These calculated values have been blurred a little, so none is exact

monoclinic ZrO2 (space group P21/c), O vacancy beside substitutional N on the O sublattice / approximate HSE06 / E_C − ε(0/-1): 0.69 eV
alpha-quartz SiO2 (space group P3221), Zr_Si-Cu_i pair / approximate HSE06 / transition level below conduction band (+2/+1): 6.69 eV
wurtzite GaN, nearest-neighbour configuration of the As-on-N substitution and Li on the Ga sublattice / approximate HSE06 (remark: As_N–Li_Ga can rearrange into a lower defect) / transition level below conduction band (+1/0): 2.52 eV
h-BN (space group P63/mmc), complex of the Al_B substitutional defect and C at a site normally held by N at nearest-neighbour separation / approximate HSE06 / transition level below conduction band (+1/0): 4.15 eV
m-HfO2, nearest-neighbor pair of a lithium interstitial and scandium replacing a hafnium atom / approximate HSE06 (remark: some electrons of Sc_Hf–Li_i(-1) may be the host's own; at or just beyond a band edge in HSE06) / transition level below conduction band (-1/-2): 0.55 eV
bulk 2H-MoS2, Ti substituting for Mo directly beside a single Mo vacancy / approximate HSE06 / distance of the -1/-2 level below the conduction band: 0.62 eV
bixbyite In2O3, nearest-neighbour pair of Mg on the In sublattice and Al substituting for In / approximate HSE06 (remark: the host may rearrange around Al_In–Mg_In(+1)) / E_C − ε(+1/0): 2.19 eV
alpha-Al2O3 (space group R-3c), Ti atom occupying an Al site beside C at an Al site / approximate HSE06 (remark: C_Al–Ti_Al(0) has rearranged away from the named sites) / charge transition level (+2/0) below the conduction band minimum: 3.61 eV
rock-salt MgO, Ti on Mg's site next to a vacancy of O / approximate HSE06 / transition level below conduction band (+2/+1): 3.6 eV
zinc-blende GaP, Mg on Ga's site next to Mg on Ga's site / approximate HSE06 / transition level below conduction band (-1/-2): 1.74 eV
bulk 2H-WS2, O on S's site next to a vacancy of W / approximate HSE06 / CBM-referenced depth of ε(-1/-2): 0.92 eV